Predictions of a model fitted to DFT for possibly hypothetical materials (not calculations)

a-ZrO₂ with a crystalline CaRu overlayer by ML-DFT (r2SCAN) (remark: a learned potential made the glass) => unrelaxed work of separation 3.68 J/m²
a-HfSiO₄ with a crystalline Hf₃TiC₄ overlayer by ML-DFT (r2SCAN) (remark: a learned potential made the glass) => unrelaxed work of separation 1.25 J/m²
a-HfSiO₄ with a crystalline Hf₃Ti overlayer by ML-DFT (r2SCAN) (remark: a learned potential made the glass) => unrelaxed work of separation 3.31 J/m²
a-HfO₂ with a largely disordered W₃Al overlayer, with 2 O/nm² at the interface by ML-DFT (r2SCAN) (remark: a learned potential made the glass) => unrelaxed work of separation 3.17 J/m²
Ir3W on amorphous ZrO2 by ML-DFT (r2SCAN) (remark: a learned potential made the glass) => unrelaxed work of separation 2.32 J/m²
a-ZrO₂ with a crystalline Nb₃Au overlayer, with 4.5 O/nm² at the interface by ML-DFT (r2SCAN) (remark: a learned potential made the glass) => unrelaxed work of separation 3.30 J/m²
a-HfO₂ with a Mg₃Be overlayer by ML-DFT (r2SCAN) (remark: a learned potential made the glass) => unrelaxed work of separation 2.03 J/m²
a-HfSiO₄ with a Lu₃W overlayer by ML-DFT (r2SCAN) (remark: a learned potential made the glass) => unrelaxed work of separation 3.06 J/m²
a-Al₂O₃ with a largely disordered ScSr overlayer by ML-DFT (r2SCAN) (remark: a learned potential made the glass) => unrelaxed work of separation 3.74 J/m²
Zr3Ti on amorphous HfO2 by ML-DFT (r2SCAN) (remark: a learned potential made the glass) => unrelaxed work of separation 3.86 J/m²
a-ZrO₂ with an In₃Pt overlayer, with 7 O/nm² at the interface by ML-DFT (r2SCAN) (remark: a learned potential made the glass) => unrelaxed work of separation 2.93 J/m²
a-SiO₂ with an AlNi overlayer by ML-DFT (r2SCAN) (remark: a learned potential made the glass) => unrelaxed work of separation 0.60 J/m²
crystalline HfMoC2 on amorphous HfSiO4 with 4.5 O/nm² between them by ML-DFT (r2SCAN) (remark: a learned potential made the glass) => unrelaxed work of separation 2.14 J/m²
a-ZrO₂ with a BeCr overlayer by ML-DFT (r2SCAN) (remark: a learned potential made the glass) => unrelaxed work of separation 3.10 J/m²
LaSn on amorphous ZrO2 by ML-DFT (r2SCAN) (remark: a learned potential made the glass) => unrelaxed work of separation 2.81 J/m²
a-HfSiO₄ with a crystalline Ti₃MoN₄ overlayer by ML-DFT (r2SCAN) (remark: a learned potential made the glass) => unrelaxed work of separation 1.04 J/m²
crystalline IrPt on amorphous HfO2 with 2 O/nm² between them by ML-DFT (r2SCAN) (remark: a learned potential made the glass) => unrelaxed work of separation 1.78 J/m²
a-ZrO₂ with a crystalline Sb₃V overlayer by ML-DFT (r2SCAN) (remark: a learned potential made the glass) => unrelaxed work of separation 0.68 J/m²
a-HfSiO₄ with an AuZr overlayer by ML-DFT (r2SCAN) (remark: a learned potential made the glass) => unrelaxed work of separation 1.86 J/m²
Lu3Pt on amorphous ZrO2 by ML-DFT (r2SCAN) (remark: a learned potential made the glass) => unrelaxed work of separation 4.44 J/m²
a-HfO₂ with an In₃Ti overlayer by ML-DFT (r2SCAN) (remark: a learned potential made the glass) => unrelaxed work of separation 0.99 J/m²
a-HfO₂ with a crystalline Pt₃Ir overlayer, with 2 O/nm² at the interface by ML-DFT (r2SCAN) (remark: a learned potential made the glass) => unrelaxed work of separation 1.81 J/m²
a-ZrO₂ with a crystalline YZrN₂ overlayer, with 2 O/nm² at the interface by ML-DFT (r2SCAN) (remark: a learned potential made the glass) => unrelaxed work of separation 4.31 J/m²
a-ZrO₂ with a La₃Al overlayer by ML-DFT (r2SCAN) (remark: a learned potential made the glass) => unrelaxed work of separation 3.66 J/m²
a-ZrO₂ with a Mg₃Sn overlayer by ML-DFT (r2SCAN) (remark: a learned potential made the glass) => unrelaxed work of separation 1.93 J/m²
a-Al₂O₃ with a crystalline TaGaC₂ overlayer, with 7 O/nm² at the interface by ML-DFT (r2SCAN) (remark: a learned potential made the glass) => unrelaxed work of separation 1.86 J/m²
a-ZrO₂ with a largely disordered Al₃Au overlayer, with 2 O/nm² at the interface by ML-DFT (r2SCAN) (remark: a learned potential made the glass) => unrelaxed work of separation 2.96 J/m²
crystalline V3Lu on amorphous Al2O3 with 4.5 O/nm² between them by ML-DFT (r2SCAN) (remark: a learned potential made the glass) => unrelaxed work of separation 2.93 J/m²
a-HfO₂ with a TlW overlayer by ML-DFT (r2SCAN) (remark: a learned potential made the glass) => unrelaxed work of separation 0.49 J/m²
a-HfSiO₄ with a Sb₃In overlayer by ML-DFT (r2SCAN) (remark: a learned potential made the glass) => unrelaxed work of separation 0.31 J/m²
a-HfO₂ with a Pd₃Si overlayer, with 2 O/nm² at the interface by ML-DFT (r2SCAN) (remark: a learned potential made the glass) => unrelaxed work of separation 2.20 J/m²
a-ZrO₂ with a crystalline WCu overlayer, with 7 O/nm² at the interface by ML-DFT (r2SCAN) (remark: a learned potential made the glass) => unrelaxed work of separation 2.64 J/m²